Task: estimate the ML-r2SCAN meta-GGA result for the (011) surface of SrCr3Si (space group P21/m).
Answer: surface energy per unit area 1.10 J/m^2

Q: What does ML-r2SCAN meta-GGA give for the (100) surface of Gd8Ga7BO24 (space group P-1)?
A: The surface energy per unit area is 1.31 J/m^2.

Q: What does ML-r2SCAN+rVV10 give for a (001) slab of NbRbO (space group C2/m)?
A: The surface energy per unit area is 0.21 J/m^2.

Q: What does ML-r2SCAN meta-GGA give for the (11-21) surface of Sc6NiSe2 (space group P-62m)?
A: The surface energy per unit area is 1.07 J/m^2.